Surrogate-model predictions

Calculations on substitutional Sn on the Al site immediately neighbouring substitutional La on the Al site in α-Al2O3 in R-3c with ML-estimated HSE06 (remark: shallow levels aren't counted) yield a ε(-1/-2) − E_V of 8.08 eV. Calculations on an extra Cl atom between lattice sites as a nearest neighbour of Ag on the Al sublattice in wurtzite AlN with estimated HSE06 (remark: shallow levels aren't counted) yield an energy of the 0/-1 transition below the conduction band bottom of 3.95 eV.